Estimates from a network trained on simulations for possibly hypothetical materials:

[ML-r²SCAN] AuInGa [Cmcm, No. 63]: modulus of elasticity in tension = 52 GPa
[ML-r²SCAN] Sr2Sc2Te5 [Immm]: modulus of elasticity in tension = 49.4 GPa
[ML-r²SCAN] Al4CuSc5 [P4/mmm, No. 123]: modulus of elasticity in tension = 112 GPa
[ML-r2SCAN+rVV10] AgO2 [Pa-3, No. 205]: modulus of elasticity in tension = 125 GPa